Machine-learning estimates, not calculations

| crystal | symmetry | case | theory | remark | result |
|---|---|---|---|---|---|
| alpha-Al2O3 | R-3c | Ge on Al's site next to interstitial Co | ML-estimated hybrid DFT (HSE06) | shallow levels aren't counted | transition level above valence band (+3/+2) 2.73 eV |
| monoclinic HfO2 | P21/c | Re–Zr defect pair (ReHf–ZrHf) | ML-hybrid DFT (HSE06) | shallow levels aren't counted | transition level above valence band (+2/+1) 2.56 eV |
| 4H-SiC | - | As–H defect pair (As(C)–H(i)) | ML-predicted hybrid DFT (HSE06) | shallow levels aren't counted | transition level above valence band (+2/0) 1.21 eV |